Estimated by a model fitted to DFT

Task: estimate the ML-estimated r²SCAN+rVV10 result for Ca2PI (0001) with an AuSn (10-10) overlayer (remark: this method failed a lab check: work of separation).
Answer: work of separation 0.24 J/m²

Task: estimate the ML-estimated r²SCAN+rVV10 result for ScPt3 (111) with a MoN (11-20) overlayer.
Answer: work of separation 3.84 J/m²